Crystal; Functional; Shortest interfacial contact distance [Å]
Y2BiO2 (103)/CdP2 (100) interface; ML-r2SCAN+rVV10; 2.34
ScAlN2 (010) [wurtzite (10-10)]/CaZrO3 (001) interface; ML-r2SCAN+rVV10; 2.07